crystal; symmetry; case; method; remark; ε(0/1-) − Ev [eV]
praseodymium diarsenide; P2_1/c, monoclinic; As antisite on the Pr site (As_Pr); ML-DD-RSH-CAM; "further charges may be stable; 4f levels left out"; 0.43
GeSiTe2Se2; C2, monoclinic; Se antisite on the Te site (Se_Te); ML-r²SCAN+rVV10 with HSE06 band edges; further charges may be stable; 1.54
BaYCuSe3; Cmcm, orthorhombic; La substitutional on Ba (La_Ba); ML-r²SCAN+rVV10 with HSE06 band edges; further charges may be stable; 1.95
CdZnTe2; P-4m2; Ni on Cd's site; ML-hybrid DFT (HSE06); further charges may be stable; 1.12